Output of a DFT surrogate for known or invented materials (not first-principles results):

Calculations on Ag(111) on 4H-type SiC(101̄0) with ML-r2SCAN+rVV10 (remark: this method failed a lab check) yield a work of separation of 2.11 J/m².
With ML-r2SCAN+rVV10, we obtain for Sb(0001) on C-terminated MoC(0001) (remark: this method failed a lab check) a work of separation of 1.80 J/m².
With ML-r2SCAN+rVV10, we obtain for CuAu(101) on corundum-type Al₂O₃(011̄2) (remark: this method failed a lab check) a work of separation of 1.00 J/m².
With ML-r2SCAN+rVV10, we obtain for Cu(111) on K-ended KMgF3(001) (cubic perovskite structure) (remark: this method failed a lab check) a work of separation of 0.30 J/m².
Calculations on Tl(0001) on ZnTiO3(0001) (ilmenite structure) with ML-r2SCAN+rVV10 (remark: this method failed a lab check) yield a work of separation of 0.73 J/m².
With ML-r2SCAN+rVV10, we obtain for Sr(001) on Ti-ended Ti3AlC2(0001) (312 MAX structure) (remark: this method failed a lab check) a work of separation of 1.70 J/m².
With ML-r2SCAN+rVV10, we obtain for Nb(110) on Li2SiO3(100) (lithium metasilicate structure) (remark: this method failed a lab check) a work of separation of 0.74 J/m².
With ML-r2SCAN+rVV10, we obtain for Ni(111) on YAlO₃(010) (remark: this method failed a lab check) a work of separation of 2.14 J/m².